Machine-learning estimates, not calculations

Mo₃Te₄(101̄1) on top of HfSi(210) by ML-predicted r2SCAN+rVV10 → separation work 1.39 J/m^2
La(111)/B-type pentoxide-type Nb₂O₅(100) by ML-predicted r2SCAN+rVV10 (remark: this method failed a lab check: a work of adhesion's change between two substrates) → ideal work of separation (W_sep) 2.24 J/m^2
Ru₇B₃(101̄0) on top of Ag(111) by ML-predicted r2SCAN+rVV10 → separation work 2.79 J/m^2
Pm-3m PrHg(111) on Pnma IrSi(101) by ML-predicted r2SCAN+rVV10 → separation work 2.76 J/m^2
Pm-3m Cu3Au(100) on I4/mcm Hf2Si(211) by ML-predicted r2SCAN+rVV10 → separation work 3.72 J/m^2
PdCoO₂(011̄5) on top of TaB(111) by ML-predicted r2SCAN+rVV10 → separation work 4.06 J/m^2
P42/mnm MoO2(001) on Fm-3m ZrN(100) by ML-predicted r2SCAN+rVV10 → separation work 2.78 J/m^2
Zr₃GeO₈(001) on top of ZnO₂H₂(101) by ML-predicted r2SCAN+rVV10 → separation work 0.92 J/m^2
I4/mmm ZrH2(101) on P63/mmc Tm(10-10) by ML-predicted r2SCAN+rVV10 → separation work 2.36 J/m^2
P4/mmm TiAl(101) on P-421c Pd4S(001) by ML-predicted r2SCAN+rVV10 → separation work 4.58 J/m^2
TmTl(110) on top of Ta₂C(011̄1) by ML-predicted r2SCAN+rVV10 → separation work 2.64 J/m^2
Na₃Sb(101̄0) on top of KMgF₃(100) by ML-predicted r2SCAN+rVV10 → separation work 0.38 J/m^2
Pnma GdScO3(100) on Pnma LaFeO3(100) by ML-predicted r2SCAN+rVV10 → separation work 3.08 J/m^2
P6/mmm YB2(10-10) on R-3m PtCoO2(01-12) by ML-predicted r2SCAN+rVV10 → separation work 4.11 J/m^2
Hf₂S(101̄0) on top of Ti(0001) by ML-predicted r2SCAN+rVV10 → separation work 3.38 J/m^2
Nb₃Te(110) on top of Fe₃C(010) by ML-predicted r2SCAN+rVV10 → separation work 4.56 J/m^2